Estimated by a model fitted to DFT

Pm3̄m Sr₃BiN(110)/I4̄2d CaGeN₂(100) was studied in ML-predicted r2SCAN+rVV10, where its work of separation equals 1.5 J m⁻².
Pnma Co₂Si(101)/Fm3̄m Ag(100) was studied in ML-predicted r2SCAN+rVV10, where its work of separation equals 2.6 J m⁻².
P6₃/mmc Ti₂GaN(101̄0)/R3m GeTe(112̄0) was studied in ML-predicted r2SCAN+rVV10 (remark: this method failed a lab check: work of separation), where its work of separation equals 1.3 J m⁻².
Within ML-predicted r2SCAN+rVV10, I4̄2d CuAlTe₂(110)/Cmcm AgCuS(010) is found to have a work of separation of 0.5 J m⁻².
Sc(0001) on OsB2(110) (ruthenium diboride structure) was studied in ML-predicted r2SCAN+rVV10 (remark: this method has passed no lab check, and failed one on pairs that react), where its work of separation equals 4.7 J m⁻².
Within ML-predicted r2SCAN+rVV10, Im3̄m Fe(110)/C2/m GaTe(201̄) (remark: this method failed a lab check: work of separation) is found to have a work of separation of 1.1 J m⁻².
Within ML-predicted r2SCAN+rVV10, Im3̄m Na(111)/Fm3̄m Pd(111) is found to have a work of separation of 2 J m⁻².
P6₃/mmc Ti₂GaC(0001)/Im3̄m Ta(110) was studied in ML-predicted r2SCAN+rVV10, where its work of separation equals 4.8 J m⁻².
Pnma YScO₃(001)/Pm3̄m KMgF₃(100) was studied in ML-predicted r2SCAN+rVV10, where its work of separation equals 1.1 J m⁻².
Within ML-predicted r2SCAN+rVV10, P-3m1 Co2AlSi2(0001) on R-3c Ni3C(11-23) is found to have a work of separation of 3.7 J m⁻².
P4/mmm TiAl(101) on Im-3m Nb(100) was studied in ML-predicted r2SCAN+rVV10, where its work of separation equals 3.5 J m⁻².
Within ML-predicted r2SCAN+rVV10, I4/mcm Hf2Ge(112) on Im-3m Li(110) is found to have a work of separation of 2 J m⁻².
Within ML-predicted r2SCAN+rVV10, Pm3̄m TmTl(100)/F4̄3m GaSb(110) (remark: this method failed a lab check: work of separation) is found to have a work of separation of 2.1 J m⁻².
Within ML-predicted r2SCAN+rVV10, P42/mnm CrO2(110) on P63/mmc Zn(0001) is found to have a work of separation of 1.5 J m⁻².
P4/mmm NbIr(110)/F4̄3m BAs(110) was studied in ML-predicted r2SCAN+rVV10 (remark: this method failed a lab check: work of separation), where its work of separation equals 3.3 J m⁻².
Within ML-predicted r2SCAN+rVV10, Pm3̄m YPt₃(111)/I4₁/amd YPO₄(110) (remark: this method failed a lab check: work of separation) is found to have a work of separation of 1.5 J m⁻².